Task: estimate the ML-r2SCAN result for the interface between dititanium nitride and O-terminated diamond(001).
Answer: interface energy -4.67 J/m²

Q: What does ML-r2SCAN give for a dilute Bi solute in Cu in Fm-3m?
A: The heat of solution from its element is 1.93 eV.

Task: estimate the ML-r2SCAN+rVV10 result for ordered Mg$_{0.5}$Cd$_{0.5}$Se in No. 26 (remark: without LO-TO splitting).
Answer: highest zone-center phonon 294 cm⁻¹

Q: What does ML-r2SCAN+rVV10 with HSE06 band edges give for zinc(0001) on a sodium fluoride (001) (rock salt structure) substrate?
A: The electron barrier is 3.72 eV.

Q: What does ML-HSE06 with spin-orbit coupling where it matters, over all directions give for SnC$_{15}$O$_{32}$ in No. 8 (carriers: electrons)?
A: The electron effective mass is 2.70 electron masses.

Task: estimate the ML-r2SCAN result for a (110) slab of ScV$_2$Al$_4$ in No. 139.
Answer: surface energy 1.85 J/m²

Q: What does ML-r2SCAN+rVV10 give for amorphous Zr57Sc43 oxynitride with 83% N (remark: a learned potential made the glass)?
A: The formation energy is -2.14 eV/atom.

Task: estimate the ML-r2SCAN result for amorphous Sb78Ti22 oxynitride with 26% N (remark: a learned potential made the glass).
Answer: formation energy -1.55 eV/atom